These calculated values have been blurred a little, so none is exact

Compound & System & Theory & Depth of the +1/0 level below the CBM [eV] \\
\hline
monoclinic HfO2 & Al substituting for Hf with one F atom in place of a host O atom as its nearest neighbour & approximate HSE06 & 5.3 \\